Compound & Space group & System & Functional & Remark & Result \\
\hline
rhombohedral Ba2I17 & R-3m, #166 & (10-11) slab & ML-r2SCAN meta-GGA & - & adsorption energy of H by r2SCAN -0.06 eV \\
Zr2Ga in contact with diamond(110) & - & - & ML-r2SCAN meta-GGA & - & interface energy 3.02 J/m² \\
orthorhombic PbPoSn2Te2 & Pnma, #62 & - & ML-r2SCAN+rVV10 & - & bulk modulus 27.1 GPa \\
orthorhombic CoGe3La & Cmmm, #65 & - & ML-r2SCAN meta-GGA & - & phonon-limited resistivity at 300 K 56 μΩ cm \\
cryolite-type F6Na3Sc & - & F self-interstitial, at the allowed chemical potentials that minimize its formation energy & ML-r2SCAN with HSE06 band edges & further charges may be stable & formation energy with Fermi level in mid gap -0.55 eV \\
Mg2Ge2Sb3P & P-1 & - & ML-r2SCAN meta-GGA & - & electronic permittivity by r2SCAN 12.4 \\
orthorhombic NbRh6V5 & Immm, #71 & (123) slab & ML-r2SCAN meta-GGA & - & adsorption energy of H2O by r2SCAN -0.88 eV \\
germanium-silicon-sulfur glass (7 at.% Ge, 21 at.% Si and 72 at.% S) & - & - & an ML model of a learned potential & - & density 1.79 g/cm³ \\
trigonal CoNdPdScTl & P3m1, #156 & - & ML-r2SCAN meta-GGA & - & energy of formation -0.42 eV/atom \\
tetragonal AgBiF4 & I4_1/amd, #141 & - & ML-r2SCAN+U and HSE06 & - & static permittivity 24.7 \\
orthorhombic MgNiSe5Y2 & Cmc2_1, #36 & - & ML-r2SCAN+rVV10 & - & predicted band gap 0.36 eV \\
Fm-3m Pt(110)/Pbcn W2C(010) & - & - & ML-r2SCAN+rVV10 & this method failed a lab check & work of separation 5.34 J/m² \\
Ta15.3Si13Na5O66.7 glass & - & - & ML-r2SCAN meta-GGA & a learned potential made the glass & static dielectric constant 9.8 \\
glassy cobalt-zirconium-boron (53 at.% Co, 18 at.% Zr and 29 at.% B) & - & - & ML-r2SCAN meta-GGA & a learned potential made the glass & density 7.61 g/cm³ \\
GaN/Zr0.9Ba0.1O1.9 interface & - & - & ML-r2SCAN with hybrid band edges & a learned potential made the glass; this method failed a lab check & electron barrier 1.54 eV \\
film of Fm-3m Li2Te(111) on I-42d CuGaSe2(110) & - & - & ML-r2SCAN+rVV10 with HSE06 band edges & - & valence offset (film less substrate) -0.16 eV \\
Si21.6La9.1Ti4.2O65.2 glass & - & - & ML-r2SCAN meta-GGA & a learned potential made the glass & static dielectric constant 10.1 \\
amorphous Al63Si37 oxynitride with 39% N & - & - & ML-r2SCAN meta-GGA & a learned potential made the glass & predicted gap with tail states 3.27 eV \\
Hf3Zr9Al3GaTe4 & I-42m & (110) surface & ML-r2SCAN meta-GGA & - & work function 3.66 eV \\
La8TbScAs10 & I4mm & - & ML-HSE06 hybrid DFT & 4f levels left out & predicted band gap 0.00 eV \\
tetragonal GeS2Se4Si4 & I-4m2, #119 & neutral missing S atom, S-rich regime & ML-r2SCAN meta-GGA & - & defect formation energy 2.51 eV \\
tetragonal GaIr2Nb2Sb & I-42d, #122 & Se substitutional on Sb, at the allowed chemical potentials that minimize its formation energy & ML-r2SCAN with HSE06 band edges & further charges may be stable & formation energy with Fermi level in mid gap 1.04 eV \\
1L HfSe2 contacted by Pt(111) & - & - & ML-r2SCAN+rVV10 with HSE06 band edges & this method failed a lab check & electron barrier 0.49 eV \\
tetragonal C2MoY2 & P4_2/mnm, #136 & - & ML-r2SCAN meta-GGA & - & plasma frequency 2.18 eV \\
tetragonal O2Sn & P4_2/mnm, #136 & Ge substitutional on Sn & ML-r2SCAN meta-GGA & further charges may be stable & transition level above valence band (+1/0) 0.37 eV \\
hexagonal AuCdHf & P-62m, #189 & - & ML-r2SCAN meta-GGA & - & energy of formation -0.35 eV/atom \\
tetragonal B4O8Si & I4/mmm, #139 & - & ML-r2SCAN, without spin-orbit coupling, over all directions & - & mean electron mass 0.68 m_e \\
film of F-43m GaP(110) on P4_2/mnm SnO2(100) & - & - & ML-r2SCAN+rVV10 with HSE06 band edges & - & valence offset (film less substrate) 2.67 eV \\
tetragonal In2Rh3Ti & P4/mmm, #123 & - & ML-r2SCAN meta-GGA & - & energy of formation -0.64 eV/atom \\
K2BeO2 & P21/c & (100) surface & an ML model of the study of adsorption in HSE06 (starting from r2SCAN's structures) & - & adsorption energy of H by HSE06 0.47 eV \\
indium-germanium-tellurium glass (3 at.% In, 52 at.% Ge and 45 at.% Te) & - & - & ML-r2SCAN+rVV10 & a learned potential made the glass & Young's modulus 33.8 GPa \\
monoclinic FeKNiO8V2 & P2_1/c, #14 & - & ML-r2SCAN+U & - & predicted band gap 2.45 eV \\